Task: estimate the ML-r2SCAN+rVV10 result for a (010) slab of PuSnTe4 (Imm2).
Answer: surface energy 0.24 J/m2

Q: What does ML-r²SCAN give for a (001) slab of Na7Ta12H24 (P-1)?
A: The surface energy is 0.46 J/m2.

Q: What does ML-r²SCAN give for a (101) slab of RhCoZn2 (I4/mmm)?
A: The surface energy is 1.85 J/m2.

Q: What does ML-r2SCAN+rVV10 give for a (21-1) slab of Mo2O5 (C2/c)?
A: The surface energy is 0.95 J/m2.

Q: What does ML-r²SCAN give for a (001) slab of Ca4Al3InGa20 (C2/m)?
A: The surface energy is 0.65 J/m2.

Task: estimate the ML-r2SCAN+D4 result for a (100) slab of Tl2CdBr3F (Immm).
Answer: surface energy 0.20 J/m2

Task: estimate the ML-r²SCAN result for a (11-23) slab of MgAg2Zn9 (R-3m).
Answer: surface energy 0.94 J/m2

Task: estimate the ML-r²SCAN result for a (101) slab of Cu2BeGeSe4 (I-42m).
Answer: surface energy 0.47 J/m2

Q: What does ML-r²SCAN give for a (20-21) slab of CoTi3I2 (P6_3mc)?
A: The surface energy is 0.31 J/m2.

Task: estimate the ML-r2SCAN+U+rVV10 result for the (011) surface of Cs2BaPu2Fe2NiO11 (P-1).
Answer: surface energy 0.74 J/m2

Task: estimate the ML-r²SCAN result for a (100) slab of CuGa2GeN4 (I-4).
Answer: surface energy 1.97 J/m2

Q: What does ML-r²SCAN give for a (10-11) slab of Hf6ZrTi2 (P6/mmm)?
A: The surface energy is 2.03 J/m2.